Values estimated by a neural network for real and hypothetical materials

When amorphous As70Mg30 oxynitride with 40% N is calculated with ML-r²SCAN (remark: a learned potential made the glass), the estimated gap with tail states is 2.5 eV.